Surrogate-model predictions

Formula	Theory	Remark	Work of separation [J/m²]
Cmcm VB(010) on Fm-3m NdSe(100)	ML-r2SCAN+rVV10	-	2.76
P-3m1 Sb2Te(0001) on P-421c Pd4S(001)	ML-r2SCAN+rVV10	-	2.23
neodymium monotelluride (100)/vanadium nitride (100)	ML-r2SCAN+rVV10	-	1.21
Pm-3m HfIr3(110) on Fd-3m C(100)	ML-r2SCAN+rVV10	this method failed a lab check: work of separation	5.02
Pd7Se4 (100)/hafnium carbide (100)	ML-r2SCAN+rVV10	-	2.29
NbIr (110)/dicalcium germanide (001)	ML-r2SCAN+rVV10	this method failed a lab check: work of separation	2.34
AuSn4 (001)/hafnium (10-11)	ML-r2SCAN+rVV10	-	2.73
Zr3O (10-11)/Ti2GaC (0001)	ML-r2SCAN+rVV10	-	3.01
palladium (111)/tin (110)	ML-r2SCAN+rVV10	-	3.13
niobium gallium carbide (0001)/Sr2Ru3O10 (100)	ML-r2SCAN+rVV10	-	4.61
V2GaC (0001)/tin (101)	ML-r2SCAN+rVV10	-	3.32
vanadium dihydride (111)/calcium iodide (0001)	ML-r2SCAN+rVV10	this method failed a lab check: work of separation	0.22
I4/mmm In(101) on P21/c Ba2Bi2O5(100)	ML-r2SCAN+rVV10	this method failed a lab check: work of separation	0.66
KErS2 (10-14)/barium fluoride (110)	ML-r2SCAN+rVV10	-	0.65
Pm-3m BaMoO3(111) on Fm-3m K2Te(111)	ML-r2SCAN+rVV10	this method failed a lab check: work of separation	0.85
F-43m YNiBi(100) on P4/nmm SrHCl(001)	ML-r2SCAN+rVV10	-	0.42
LaPt2 (111)/tetragonal barium titanate (100)	ML-r2SCAN+rVV10	this method failed a lab check: work of separation	2.68
niobium nitride (001) (rock salt structure) with an Al3Sc (111) overlayer	ML-r2SCAN+rVV10	this method has passed no lab check, and failed one on pairs that react	1.78
Fm-3m Al(100) on P-3m1 Nd2O2Se(01-11)	ML-r2SCAN+rVV10	this method failed a lab check: work of separation	0.88
TiRe (100)/VRh3 (100)	ML-r2SCAN+rVV10	-	5.68
antimony telluride (0001)/trigonal germanium dioxide (10-10)	ML-r2SCAN+rVV10	-	0.56
dicobalt silicide (100)/CaMg2Sb2 (10-11)	ML-r2SCAN+rVV10	this method failed a lab check: work of separation	2.12
P21/m TiS3(001) on Fm-3m RbBr(100)	ML-r2SCAN+rVV10	-	0.24
cubic carbon (100)/strontium bismuth tantalate (100)	ML-r2SCAN+rVV10	-	3.93